RbSmTe2 (R-3m) by ML-r2SCAN and r2SCAN+rVV10 → electronic part of the relative permittivity (ε_el) 5.9
amorphous Si-Y-B-O-N (cation ratio Si:Y:B = 54:27:19, N/(N+O) = 0.48) by ML-r²SCAN (remark: a learned potential made the glass) → ε(0) 10
Rb2Li3Ag3Se2S2 (C2/m) by ML-r²SCAN → static dielectric constant ε_0 12
Bi4ZnO9 (P2/c) by ML-r²SCAN → shear modulus 37 GPa
Pa3B2As3N4 (Cc), (1 1 -1)-oriented surface by ML-r2SCAN+rVV10 → surface energy per unit area 1.3 J m-2
ordered LiGaTe1.5Se0.5 (C2), tellurium vacancy defect by ML-HSE06 (remark: further charges may be stable) → (0/-) defect level above the top of the valence band 1.8 eV
Cd16Be15InSbTe31 (Cm) by ML-HSEsol → E_form -0.4 eV per atom
orthorhombic Cu2GeTe3 (010) contact on orthorhombic Ag2SiO3 (001) by ML-r2SCAN+rVV10 with HSE06 band edges (remark: this method failed a lab check) → electron injection barrier 0.6 eV
ordered AlSb0.8P0.2 (P63mc) by ML-r²SCAN → electronic part of the relative permittivity (ε_el) 10
cubic Pt (111) deposited on orthorhombic ZrGe2 (021) by ML-r2SCAN+rVV10 (remark: this method failed a lab check) → interface separation energy 3.7 J m-2
β-Al1.5In0.25Ga0.25O3/β-Al0.5In0.5GaO3 interface, (001) orientation, at the in-plane lattice constant of β-Ga2O3 by an ML model of a dielectric-dependent hybrid with spin–orbit coupling (remark: this method failed a lab check) → valence band offset ΔE_v (positive if lower in the second layer) -0.5 eV
V5Fe6Zn (Immm), (011) surface by ML-r²SCAN → surface energy per unit area 2.5 J m-2
Sc7Ga6Ge2Cl3O22 (R32) by ML-r²SCAN → effective mass of a hole (m*_h) 5 m_0
LaTi3FeAg6 (P-6m2) by ML-r²SCAN → estimated bandgap 0.0 eV
ordered Pd3Sn0.75Ge0.25 (P4/mmm), Pd–Sn antisite pair, charge: 0 by ML-r²SCAN → E_f (close antisite pair) 1.4 eV
LaYb6Ga4Rh (Pnma), (1 0 0)-oriented surface by ML-r²SCAN → workfunction 3.0 eV
BaSr4Nb2GeO12 (Pm) by ML-HSE06 → estimated bandgap 4.4 eV
Ba2NiIrSi2 (I4mm) by ML-r2SCAN+rVV10 → bulk modulus B 35 GPa
Ca2Al2GeO7 (P21), at 300 K by ML-r²SCAN → lattice thermal conductivity κ_pure of isotopically pure material 1.9 W/m-K
Ta2Mo (I4/mcm), (3 2 1)-oriented surface by ML-r²SCAN → surface energy per unit area 3.1 J m-2
CeV4O12 (I41/acd) by ML-r²SCAN → electronic part of the relative permittivity (ε_el) 4.4
amorphous Sb63Sr23Y14 oxynitride with 22% N by ML-r²SCAN (remark: a learned potential made the glass) → formation energy -1.9 eV per atom
Pt2GaGe (Pmmn) by ML-r2SCAN+rVV10 → E_form -0.6 eV per atom
BaY2WO7 (P21/c) by ML-r²SCAN → static dielectric constant ε_0 23